Machine-learning estimates, not calculations

Crystal & Symmetry & System & Functional & Migration barrier [eV] \\
\hline
titanium dioxide & I41/amd & diffusion of the Y_Ti-V_Ti complex, anatase, q=-5 & ML-predicted DFT (r2SCAN) & 2.28 \\
aluminum oxide & C2/m & diffusion of the Sr_Al-V_Al complex, θ-phase, q=-4 & surrogate DFT (r2SCAN) & 2.99 \\
silicon carbide & P63mc & diffusion of the Sn_C-V_C complex, 4H, q=+2 & estimated DFT (r2SCAN) & 6.96 \\